{"compound": "RbNbO8P2", "space_group": "P21/c, No. 14", "system": "300 K", "method": "ML-r²SCAN", "isotopically pure lattice thermal conductivity [W/(m K)]": 1.0}
{"compound": "BaMgS2O8", "space_group": "P-3, No. 147", "system": "300 K", "method": "ML-r²SCAN", "isotopically pure lattice thermal conductivity [W/(m K)]": 2.1}